Estimated by a model fitted to DFT

Pm-3m RuAl(111) on I4/mcm Fe2B(001) by estimated r2SCAN+rVV10 → work of separation W_sep 4.6 J m⁻²
tetragonal RbN3 (001) with an anti-ThCr2Si2-type Gd2BiO2 (001) overlayer by estimated r2SCAN+rVV10 (remark: this method failed a lab check: work of separation) → work of separation W_sep 1.5 J m⁻²
cubic CoSi (100) with a monoclinic Ni3Sn4 (001) overlayer by estimated r2SCAN+rVV10 → work of separation W_sep 2.4 J m⁻²
Pm-3m Sc3InN(110) on R-3m KLaO2(0001) by estimated r2SCAN+rVV10 (remark: this method failed a lab check: work of separation) → work of separation W_sep 0.5 J m⁻²
tetragonal La2O2Te (102) with a cubic RuAl (110) overlayer by estimated r2SCAN+rVV10 (remark: this method failed a lab check: work of separation) → work of separation W_sep 1.1 J m⁻²
rhombohedral CaCO3 (0001) with an antifluorite Ir2P (111) overlayer by estimated r2SCAN+rVV10 (remark: this method failed a lab check: work of separation) → work of separation W_sep 0.6 J m⁻²
Os (0001)/FeB-structured TiSi (210) interface by estimated r2SCAN+rVV10 (remark: this method has passed no lab check, and failed one on pairs that react) → work of separation W_sep 4.6 J m⁻²
cubic Ge (111) with a cubic Cs2PtCl6 (110) overlayer by estimated r2SCAN+rVV10 → work of separation W_sep 0.5 J m⁻²
Im-3m Na(110) on Fm-3m SrF2(110) by estimated r2SCAN+rVV10 (remark: this method failed a lab check: work of separation) → work of separation W_sep 0.4 J m⁻²
hexagonal GaS (0001) with a hexagonal Pd2Si (0001) overlayer by estimated r2SCAN+rVV10 (remark: this method failed a lab check: work of separation) → work of separation W_sep 0.9 J m⁻²
Fm-3m Xe(111) on Fm-3m HfO2(111) by estimated r2SCAN+rVV10 → work of separation W_sep 0.2 J m⁻²
monoclinic CuAl (10-1) with a hexagonal Zr (10-10) overlayer by estimated r2SCAN+rVV10 → work of separation W_sep 3.5 J m⁻²
tetragonal AgInSe2 (101) with a rhombohedral SrSn2As2 (0001) overlayer by estimated r2SCAN+rVV10 (remark: this method failed a lab check: work of separation) → work of separation W_sep 0.4 J m⁻²
rhombohedral KLaO2 (10-14) with a c-BN (100) overlayer by estimated r2SCAN+rVV10 → work of separation W_sep 3.3 J m⁻²
tetragonal Sn (110) with a D022 NbGa3 (001) overlayer by estimated r2SCAN+rVV10 → work of separation W_sep 1.9 J m⁻²
P63/mmc PdTe(10-10) on I41/amd WB(001) by estimated r2SCAN+rVV10 → work of separation W_sep 1.4 J m⁻²